Estimates for ideal, clean interfaces

Calculations on P6_3/mmc Os(0001) covered by Fd-3m NdMg2(111) with estimated r2SCAN+rVV10 yield a separation work of 3.5 J/m^2.

Calculations on P-6m2 WC(11-20) covered by R-3m B13C2(01-12) with estimated r2SCAN+rVV10 yield a separation work of 5.3 J/m^2.

Calculations on Pa-3 PdSb2(100) covered by I4_1md NbP(001) with estimated r2SCAN+rVV10 yield a separation work of 3 J/m^2.

Calculations on P6_3/mmc Ho(0001) covered by Pm-3m Ni3Ge(111) with estimated r2SCAN+rVV10 yield a separation work of 3.5 J/m^2.

Calculations on F-43m GaP(110) covered by P4/mmm FePt(100) with estimated r2SCAN+rVV10 (remark: this method failed a lab check: work of separation) yield a separation work of 2.6 J/m^2.

With estimated r2SCAN+rVV10, we obtain for Fm-3m Rb2SnCl6(111) covered by P-3m1 HfTe2(0001) (remark: this method failed a lab check: work of separation) a separation work of 0.2 J/m^2.

Calculations on P6_3/mmc Hf(10-10) covered by Pnma TiB(101) with estimated r2SCAN+rVV10 yield a separation work of 5.1 J/m^2.

Calculations on P42/mnm Ti2N(110) on P63/mmc Lu(10-11) with estimated r2SCAN+rVV10 yield a separation work of 3.5 J/m^2.

With estimated r2SCAN+rVV10, we obtain for R-3m PdCoO2(01-15) on C2/m CoGe(110) a separation work of 2.9 J/m^2.

With estimated r2SCAN+rVV10, we obtain for F-43m ZnS(110) covered by C2/m MnPS3(001) a separation work of 0.2 J/m^2.

Calculations on Cmc2_1 BaMgF4(010) covered by R-3m PdCoO2(01-12) with estimated r2SCAN+rVV10 (remark: this method failed a lab check: work of separation) yield a separation work of 0.7 J/m^2.

With estimated r2SCAN+rVV10, we obtain for R-3m Bi(0001) on Fm-3m YP(100) a separation work of 0.6 J/m^2.

Calculations on P6222 TaGe2(10-10) on Fm-3m Pt(110) with estimated r2SCAN+rVV10 yield a separation work of 5 J/m^2.

Calculations on Fm-3m Al(100) on P42/mnm MnO2(100) with estimated r2SCAN+rVV10 (remark: this method failed a lab check: work of separation) yield a separation work of 3.7 J/m^2.

Calculations on Cmcm Sr2Ta2O7(010) covered by P2_1/c Ca3WO6(10-1) with estimated r2SCAN+rVV10 yield a separation work of 1.1 J/m^2.

With estimated r2SCAN+rVV10, we obtain for Pm-3m NbIr3(110) on Pm-3m LaCd(111) a separation work of 4 J/m^2.

Calculations on P4/mbm YB4(110) covered by I4/mcm W5Si3(101) with estimated r2SCAN+rVV10 yield a separation work of 3.8 J/m^2.

Calculations on Fd-3m LuIr2(110) covered by P6_3/mmc Ti(10-11) with estimated r2SCAN+rVV10 yield a separation work of 5.5 J/m^2.

Calculations on I4/mmm Th2N2Te(101) covered by Cmcm YSi(001) with estimated r2SCAN+rVV10 (remark: this method failed a lab check: work of separation) yield a separation work of 1.2 J/m^2.

With estimated r2SCAN+rVV10, we obtain for Fd-3m LuIr2(100) covered by Fm-3m HfC(100) a separation work of 3.1 J/m^2.

Calculations on R-3c Ni3C(01-12) on P63/mmc Dy(10-11) with estimated r2SCAN+rVV10 yield a separation work of 3.9 J/m^2.

With estimated r2SCAN+rVV10, we obtain for Fm-3m NbC(100) covered by Fm-3m HfB12(100) a separation work of 3.2 J/m^2.

With estimated r2SCAN+rVV10, we obtain for the interface between AgMg(110) and ZrO2(−111) (baddeleyite structure) (remark: this method failed a lab check: a work of adhesion's change between two substrates) an ideal work of separation (W_sep) of 0.8 J/m^2.

Calculations on Fm-3m Li2O(111) covered by P-3m1 MgO2H2(0001) with estimated r2SCAN+rVV10 yield a separation work of 0.8 J/m^2.

Calculations on I4_1/amd Mo2N(100) covered by P6_3/mmc Mg(0001) with estimated r2SCAN+rVV10 yield a separation work of 2.4 J/m^2.

With estimated r2SCAN+rVV10, we obtain for Pnma SrGd2O4(001) covered by P4_12_12 SiO2(100) a separation work of 2.5 J/m^2.

Calculations on Fm-3m BaF2(111) covered by Pm-3m YbIn(100) with estimated r2SCAN+rVV10 (remark: this method failed a lab check: work of separation) yield a separation work of 0.8 J/m^2.

Calculations on the interface between Sc(0001) and BaWO4(001) (scheelite structure) with estimated r2SCAN+rVV10 (remark: this method failed a lab check: a work of adhesion's change between two substrates) yield an ideal work of separation (W_sep) of 1.9 J/m^2.

Calculations on Pm-3m BaSnO3(100) covered by P4/mmm CuAu(001) with estimated r2SCAN+rVV10 (remark: this method failed a lab check: work of separation) yield a separation work of 2.3 J/m^2.

Calculations on Pnma CaSnO3(010) covered by P4/nmm NdOBr(001) with estimated r2SCAN+rVV10 yield a separation work of 0.5 J/m^2.

Calculations on Pm-3m ScRh3(111) covered by Pm-3m HoMg(110) with estimated r2SCAN+rVV10 yield a separation work of 3.4 J/m^2.

With estimated r2SCAN+rVV10, we obtain for F-43m BeTe(110) covered by Pnma Sr3SiO(100) a separation work of 0.6 J/m^2.